ML-HSE06 predicts that the (102) facet of orthorhombic CaBe₃O₄ [Pmmm, No. 47] (from the bulk band edges) has a VBM depth below vacuum of 6.35 eV.
ML-r2SCAN+rVV10 predicts that the (100) facet of triclinic Ti₂H₄CuN₈O₂ [P-1, No. 2] (from the bulk band edges) has a VBM depth below vacuum of 6.05 eV.